These calculated values have been blurred a little, so none is exact.

Density functional theory with approximate r²SCAN puts the unrelaxed W_sep for the Mn3W/a-SiO2 interface (remark: a learned potential made the glass) at about 0.88 J m-2.
As for the crystalline Re3Ni/a-ZrO2 interface, interfacial oxygen 2 nm⁻² (remark: a learned potential made the glass), the unrelaxed W_sep with approximate r²SCAN comes out at 2.51 J m-2.
With approximate r2SCAN with HSE06 band edges, the n-SBH for nickel monosilicide on top of silicon(111), with segregated Li (remark: this method failed its lab check) is 0.96 eV.
If you need the pair binding energy for neutral pair from neutral constituents (energy released on pairing) for a N–Ga defect pair (NGe–GaGe) in Ge, approximate HSE gives about 1.46 eV.
The predicted charge-state transition level (+2/+1) under the CBM for Al on La's site next to Zr on La's site in hexagonal La2O3 (P-3m1) (remark: the host may rearrange around Al_La–Zr_La(+2)), using approximate HSE, is about 5.04 eV.
For Pm-3m TmIn3(100) on P21/c TaON(11-1) (remark: this method failed a lab check: a barrier's change between two metals on one substrate; 4f levels left out), the n-SBH expected from approximate r2SCAN+rVV10 with HSE06 band edges is about 0.2 eV.
In the approximate r²SCAN description of interstitial Ta diffusion in zinc-blende ZnS (+2 charge state, unpaired electrons: 3) (remark: If the spin changes on the way, to 1 unpaired electrons, the barrier in r2SCAN could be as low as 1.21 eV; If the spin changes on the way, to 1 unpaired electrons, the barrier in HSE06 could be as low as 1.48 eV), the migration energy (E_m) for three-dimensional transport is 1.4 eV.
Within approximate HSE, the pair binding energy for (S_{N}–V_{Ga}) (q = +1) from S_{N} (q = +1) + V_{Ga} (q = 0) (energy released on pairing) for a vacancy–S defect pair (VGa–SN) in gallium nitride (GaN) (remark: S_N–v_Ga can rearrange into a lower defect) comes to 2.02 eV.
In the case of a N–Ga defect pair (NSi–GaSi) in Si, the pair binding energy for neutral pair from neutral constituents (energy released on pairing) from approximate HSE is about 1.2 eV.
Entry for a vacancy–F defect pair (VO–FO) in hexagonal La2O3: approximate HSE charge-state transition level (+1/-1) under the CBM = about 1.07 eV.
Evaluating the work of separation for P4/mbm Hf3Ge2(110) on Fm-3m PbS(110) (remark: this method failed a lab check: work of separation) with approximate r2SCAN+rVV10 gives 2.3 J m-2.
